Machine-learning estimates for real and hypothetical materials

With ML-r²SCAN+U, we obtain for a neutral missing vanadium atom ($\mathrm{Va_{V}}$) in Mn$_{2}$O$_{3}$S$_{13}$V$_{6}$ in C2, no. 5 (V-rich) a ΔE$_{f}$ of 4.92 eV.

Calculations on a neutral O vacancy in CO2 in R-3m (O-rich) with ML-r²SCAN yield a ΔE$_{f}$ of 4.03 eV.

Calculations on a neutral missing oxygen atom (VO) in Hf$_{2}$O$_{5}$Se$_{2}$Y$_{2}$ in I4/mmm, no. 139 (O-rich) with ML-r²SCAN yield a ΔE$_{f}$ of 6.64 eV.

Calculations on a neutral missing oxygen atom (VO) in MgO$_{5}$PtSi in C2/c, no. 15 (O-rich) with ML-r²SCAN yield a ΔE$_{f}$ of 2.54 eV.

With ML-r²SCAN, we obtain for a neutral missing platinum atom (VPt) in Al$_{2}$AsAuHf$_{3}$PdPt in P3m1, no. 156 (Pt-rich) a ΔE$_{f}$ of 4.44 eV.

With ML-r²SCAN, we obtain for a neutral missing sodium atom (VNa) in BaNa$_{2}$O$_{3}$ in Pbcn, no. 60 (Na-rich) a ΔE$_{f}$ of 2.80 eV.

Calculations on a neutral Co vacancy in LiCo3O8 in Cmmm (Co-rich) with ML-r²SCAN+rVV10 yield a ΔE$_{f}$ of 5.58 eV.

With ML-r²SCAN, we obtain for a neutral missing oxygen atom (VO) in HfO$_{8}$Th$_{3}$ in I$\bar{4}$2m, no. 121 (O-rich) a ΔE$_{f}$ of 6.68 eV.

Calculations on a neutral missing selenium atom (VSe) in GeNiSe$_{2}$ in C2/c, no. 15 (Se-rich) with ML-r²SCAN+rVV10 yield a ΔE$_{f}$ of 2.02 eV.

Calculations on a neutral Ru vacancy in MoRu3 in Pm-3m (Ru-rich) with ML-r²SCAN yield a ΔE$_{f}$ of 2.66 eV.

Calculations on a neutral missing cobalt atom (VCo) in Co$_{8}$Mg$_{3}$Mn$_{8}$NiO$_{32}$ in P1, no. 1 (Co-rich) with ML-r²SCAN yield a ΔE$_{f}$ of 5.04 eV.

Calculations on a neutral missing nitrogen atom (VN) in C$_{7}$Fe$_{2}$N$_{7}$S$_{2}$ in Pnma, no. 62 (N-rich) with ML-r²SCAN+rVV10 yield a ΔE$_{f}$ of 1.83 eV.